Estimates, from a fitted model

Columns: ML-estimated bandgap [eV]; ML-estimated melting point T_m [kelvin]
Ba2In0.97Al0.03SbSe5 = 1.94, 1200
Rb2Si2Pd = 1.54, 1000
Zn1.4Cd1.6P2 = 0.96, 1200
LiMg0.9Zn0.1Bi = 0.38, 970
Yb2H7B3S = 1.78, 1000
RbLu7S11 = 2.21, 2000
K10Cd4Si4S17 = 3.35, 1100
CaCoAs2O5 = 2.91, 1100
Sr0.85La2Ti3Pb0.15O10 (C222) = 3.33, 1900
NaAlZn2O4 = 4.27, 1800
Ca0.9Ce0.1MnO3 = 1.45, 2000
V0.3Bi0.7OsS = 0.53, 1500
Sr2YInTe5 = 1.42, 1300
Mo0.13W0.87S2 = 2.09, 1600
GaFe0.25Co0.75O3 = 2.00, 1700
Rb0.24Cs0.76PbI3 = 1.89, 720
In0.57P0.5Ga0.43As0.5 = 1.39, 1200
Mg2HfAg2S5 = 2.06, 1400
SrBiF0.15Cl0.85O2 = 3.53, 1300
Na2SrPbS4 = 2.35, 1100
Tl2TeS2 = 1.21, 690
Rb2Zr3Ag2Te6S2 = 0.73, 1300
Cr0.4Al0.6As = 0.69, 1400
Cs2Gd2Sb2Se9 = 1.46, 1100
HoAg0.4Li0.6WO4 = 2.07, 1700
Cs2ScAgCl6 = 4.58, 940
Sn0.9Ge0.1Se = 0.84, 930
K0.99Cs0.01I = 6.06, 940
Co0.7Cu0.3SnB2O6 = 3.01, 1500
SrFeBrO2 (I4/mmm) = 2.09, 1400
CuBiBrO = 1.50, 900
barium aluminum tantalate = 4.58, 2300